Calculated results with some random noise added

approximate HSE06 predicts that a pair made of a C dopant on an Al site and a C dopant on an Al site in α-Al2O3 (R-3c) (remark: C_Al–C_Al(-6) may not be converged; the host may rearrange around C_Al(-3)) has an E_bind (isolated defects minus complex) for Fermi energy at the conduction band edge of 2.92 eV.
approximate HSE06 predicts that a pair made of a Lu dopant on a Hf site and an In dopant on a Hf site in monoclinic HfO2 has an E_bind (isolated defects minus complex) for (In_Hf–Lu_Hf) (q = -2) from In_Hf (q = -1) + Lu_Hf (q = -1) of -0.3 eV.
approximate HSE06 predicts that Sc on Si's site next to vanadium (V, which isn't a vacancy) on Si's site in 4H-SiC (P63mc) has an E_bind (isolated defects minus complex) for (Sc_Si–vanadium_Si) (q = -2) from Sc_Si (q = -1) + vanadium_Si (q = -1) of -0.64 eV.
approximate HSE06 predicts that a pair made of a Sr dopant on a Hf site and a La dopant on a Zr site in ordered Hf0.5Zr0.5O2 (Pc) (an ordered alloy) (remark: the host may rearrange around La_Zr–Sr_Hf(+2); the host may rearrange around La_Zr–Sr_Hf(+1)) has a double donor level (2+/+) above Ev of 1.05 eV.